{"compound": "YbSi2", "space_group": "Fd-3m", "system": "(110) surface", "method": "ML-r²SCAN", "work function [eV]": 3.91}